ML estimates for real and hypothetical materials (not simulated directly).

We ran ML-r²SCAN+rVV10 on amorphous Ga29Si15Se56 (remark: a learned potential made the glass) and found that its Young's modulus is 33.6 GPa.

When melt-quenched amorphous Ga2O3–ZrO2–In2O3 (33.8 mol% Ga2O3, 52.9 mol% ZrO2, 13.2 mol% In2O3) is calculated with ML-r²SCAN+rVV10 (remark: a learned potential made the glass), the Young's modulus is 120 GPa.